At the ML-r2SCAN+rVV10 with HSE06 band edges level, the KLuS2(10-11)/RbLuS2(10-11) heterojunction, lattice match 2 shows a VBM of KLuS2 relative to RbLuS2 of 0.1 eV.

According to ML-r2SCAN+rVV10 with HSE06 band edges, the YNbO4(22-1)/TiO2(100) [P4_2/mnm] heterojunction has a VBM of YNbO4 relative to TiO2 of -0.5 eV.

At the ML-r2SCAN+rVV10 with HSE06 band edges level, I41/amd TiO2(101) on C2/m Zn2V2O7(110), fit 2 shows a VBM of TiO2 relative to Zn2V2O7 of -0.1 eV.

At the ML-r2SCAN+rVV10 with HSE06 band edges level, Ibam SiS2(010) on Pnma PbBi2S4(001) shows a VBM of SiS2 relative to PbBi2S4 of -1.0 eV.

According to ML-r2SCAN+rVV10 with HSE06 band edges, the TaRuSb(110)/BaTe3(100) heterojunction, lattice match 2 has a VBM of TaRuSb relative to BaTe3 of 0.2 eV.

At the ML-r2SCAN+rVV10 with HSE06 band edges level, the SrTiO3(110)/Si(100) heterojunction shows a VBM of SrTiO3 relative to Si of -2.8 eV.

According to ML-r2SCAN+rVV10 with HSE06 band edges, the Ga2AsP(100) [zincblende (110)]/NiTiO3(10-11) heterojunction has a VBM of Ga2AsP relative to NiTiO3 of 2.5 eV.

At the ML-r2SCAN+rVV10 with HSE06 band edges level, the ErAuSn(110)/BaMg2Bi2(10-11) heterojunction (remark: 4f levels left out) shows a VBM of ErAuSn relative to BaMg2Bi2 of 0.4 eV.

According to ML-r2SCAN+rVV10 with HSE06 band edges, P-4m2 InGaP2(112) [zincblende (110)] on P-3m1 BaMg2Bi2(0001), fit 2 has a VBM of InGaP2 relative to BaMg2Bi2 of -0.9 eV.

At the ML-r2SCAN+rVV10 with HSE06 band edges level, the InP(111)A/CaWO4(001) heterojunction shows a VBM of InP relative to CaWO4 of 4.0 eV.

At the ML-r2SCAN+rVV10 with HSE06 band edges level, the Ag2GeO3(010)/Ba2PdF6(100) heterojunction shows a VBM of Ag2GeO3 relative to Ba2PdF6 of 1.4 eV.

At the ML-r2SCAN+rVV10 with HSE06 band edges level, the MoO3(100)/SiS2(100) heterojunction shows a VBM of MoO3 relative to SiS2 of -2.1 eV.

At the ML-r2SCAN+rVV10 with HSE06 band edges level, the PbTi3O7(001)/PbS(111) heterojunction shows a VBM of PbTi3O7 relative to PbS of -2.5 eV.

According to ML-r2SCAN+rVV10 with HSE06 band edges, Cmcm TlI(010) on Fm-3m Cs2TeCl6(110) has a VBM of TlI relative to Cs2TeCl6 of 1.7 eV.

According to ML-r2SCAN+rVV10 with HSE06 band edges, Fm-3m CaO(100) on I-42d CdSiAs2(110) has a VBM of CaO relative to CdSiAs2 of -1.7 eV.

At the ML-r2SCAN+rVV10 with HSE06 band edges level, the rhombohedral InSe(0001)/LaSeF(10-10) heterojunction shows a VBM of InSe relative to LaSeF of -0.3 eV.